{"compound": "BaSnOS", "space_group": "#57", "method": "ML-r²SCAN with spin–orbit coupling", "conduction-band spin-splitting coefficient α [eV Å]": 0.0000}
{"compound": "Cr6CAs3", "space_group": "#1", "method": "ML-DFT-r2SCAN", "ωp,min [eV]": 0.77}
{"compound": "Ca3CoO4", "space_group": "C2/c", "method": "ML-r²SCAN+U shifted to the HSE06 gap", "direct-transition absorption onset at α = 1 × 10⁴ cm⁻¹ [eV]": 4.48}
{"compound": "Y2PtGe2 (yttrium platinum germanide)", "space_group": "#127", "method": "ML-DFT-r2SCAN", "mass per unit volume [g cm⁻³]": 8.37}
{"compound": "SrHCl3", "space_group": "#14", "method": "ML-DFT-r2SCAN", "energy spacing of the two uppermost valence bands [eV]": 0.001}
{"compound": "Ba2MnFe4Ge3 (barium manganese iron germanide)", "space_group": "#115", "method": "ML-DFT-r2SCAN", "relative change in magnetic moment per unit volumetric strain, (dM/M)/(dV/V)": 0.50}
{"compound": "Zr2Fe2GeSi", "space_group": "#51", "method": "ML-DFT-r2SCAN", "volume-normalised absorption cross-section of a small spherical particle in water over 400–700 nm [μm²/μm³]": 14.4}
{"compound": "CaTiZrO5", "space_group": "C2/c", "method": "ML-DFT-r2SCAN", "transverse speed of sound [km s⁻¹]": 3.34}